Surrogate-model predictions

* layered LiNbO2(0001) covered by orthorhombic V3B4(001): ML-predicted r2SCAN+rVV10 (remark: this method failed a lab check: work of separation) interface separation energy 0.76 J m⁻²
* Pm-3m SrTl(111) on Fm-3m Co(111): ML-predicted r2SCAN+rVV10 interface separation energy 2.22 J m⁻²
* α-B6O(0001) covered by tetragonal MoSi2(110): ML-predicted r2SCAN+rVV10 (remark: this method failed a lab check: work of separation) interface separation energy 3.32 J m⁻²
* B2 YAg(111) covered by tetragonal TaMoN(001): ML-predicted r2SCAN+rVV10 interface separation energy 1.73 J m⁻²
* rhombohedral NaHF2(01-12) covered by cubic Nb3Pt(100): ML-predicted r2SCAN+rVV10 (remark: this method failed a lab check: work of separation) interface separation energy 1.03 J m⁻²
* tetragonal TlInSe2(110) covered by tetragonal CuGaSe2(110): ML-predicted r2SCAN+rVV10 interface separation energy 0.85 J m⁻²
* β-WP2(010) covered by cubic V3Sb(100): ML-predicted r2SCAN+rVV10 interface separation energy 3.17 J m⁻²
* FeB-type ZrGe(110) covered by fluorite-type NiSi2(111): ML-predicted r2SCAN+rVV10 interface separation energy 2.1 J m⁻²
* Ni(111) in contact with CaTiO3(100): ML-predicted r2SCAN+rVV10 (remark: this method failed a lab check: a work of adhesion's change between two substrates) work of interfacial separation per unit area 1.25 J m⁻²
* trigonal CaI2(0001) covered by orthorhombic CaTiO3(010): ML-predicted r2SCAN+rVV10 interface separation energy 0.31 J m⁻²
* Fdd2 PtF4(010) on P42/mnm TiO2(101): ML-predicted r2SCAN+rVV10 interface separation energy 1.03 J m⁻²
* rhombohedral NaTmS2(0001) covered by orthorhombic ScGe2(010): ML-predicted r2SCAN+rVV10 (remark: this method failed a lab check: work of separation) interface separation energy 0.86 J m⁻²